## Ba2ScAlTe5 (Cmc2_1, No. 36)
ML-HSE06 results
predicted electronic band gap: 1.62 eV

## crystalline Pd3Mo/amorphous HfO2 stack, interfacial oxygen 7 nm⁻²
ML-r2SCAN results
remark: a learned potential made the glass
rigid work of separation: 2.58 J m-2